{"formula": "Pa3GaB4", "sg": "Pm", "xc": "ML-r2SCAN", "formation energy from the elements [eV/atom]": -0.54}
{"formula": "KLiCa2Lu2Si2O8F4", "sg": "Fdd2, #43", "xc": "ML-PBE0", "formation energy from the elements [eV/atom]": -3.37}
{"formula": "Co4Cu21Sb8Pd28Ru3", "sg": "P4/mmm, #123", "xc": "ML-r²SCAN+rVV10", "formation energy from the elements [eV/atom]": -0.17}
{"formula": "Mg6BaZr(BO3)6", "sg": "R-3", "xc": "ML-r²SCAN+rVV10", "formation energy from the elements [eV/atom]": -2.99}
{"formula": "RhPtZnGa", "sg": "P1", "xc": "ML-r2SCAN", "formation energy from the elements [eV/atom]": -0.61}
{"formula": "Pb7CaMn4Fe4O24", "sg": "R3m, #160", "xc": "ML-r²SCAN+U", "formation energy from the elements [eV/atom]": -1.71}
{"formula": "Cs8Rb8Mo7WSe32", "sg": "P21, #4", "xc": "ML-r²SCAN+rVV10", "formation energy from the elements [eV/atom]": -1.00}
{"formula": "Sn2Bi2Te3O11", "sg": "Cc, #9", "xc": "ML-r2SCAN", "formation energy from the elements [eV/atom]": -1.23}